Machine-learned estimates follow: all values approximate what the named method would give, and none is a calculation or measurement. Some random noise has been added.

The short answer is that the ML-estimated hybrid DFT (HSE06) binding energy of the complex for neutral pair from neutral constituents (energy released on pairing) for Ti in an interstitial position paired with Au in an interstitial position in C (Fd$\bar{3}$m, #227) is 3.0 eV.
Within ML-estimated hybrid DFT (HSE06), the pair binding energy (energy released on pairing) for neutral pair from neutral constituents for a pair made of substitutional Ge on the Ti site and a missing O atom in rutile titanium(IV) oxide (P42/mnm, No. 136) comes to 0.3 eV.
As for a Sc vacancy neighboring a Sr atom occupying a Sc lattice site in C-type scandium sesquioxide, the binding energy of the complex (neutral defects, energy cost of separating the pair) with ML-estimated hybrid DFT (HSE06) comes out at -1.24 eV.
Modelling a pair of adjacent defects in 1L MoTe$_{2}$ comprising a single carbon atom replacing Te and a single Te vacancy with ML-estimated hybrid DFT (HSE06), one finds that the pair binding strength (energy by which the neutral pair lies below its separate neutral constituents) is about 0.37 eV.
Density functional theory with ML-estimated hybrid DFT (HSE06) puts the binding energy (neutral pair relative to its separate neutral parts, positive if bound) for the As_Mo substitutional defect immediately neighbouring carbon occupying one Mo site in 1L MoTe$_{2}$ at about 0.9 eV.
According to ML-estimated hybrid DFT (HSE06), the E_b (neutral pair from neutral constituents, positive means attraction) for a silicon–carbon defect pair (Si(Hf)–C(O)) in monoclinic HfO₂ equals about 1.8 eV.
The ML-estimated hybrid DFT (HSE06) prediction for the association energy for neutral defects (energy cost of separating the pair) of a copper-for-cerium substitution complexed with an yttrium-for-cerium substitution in ceria (CeO2) is about 0.2 eV.
Going by ML-estimated hybrid DFT (HSE06), the Eb for neutral defects (positive if bound) for a lithium–tantalum defect pair (Li_i–Ta_Ti) in anatase titanium(IV) oxide (I41/amd, no. 141) should be 0.3 eV.
For a pair made of Bi replacing As and Bi replacing As (Bi_As–Bi_As) in B3 aluminium arsenide, ML-estimated hybrid DFT (HSE06) gives the binding energy of the complex (neutral defects, positive if bound) as about 0.02 eV.
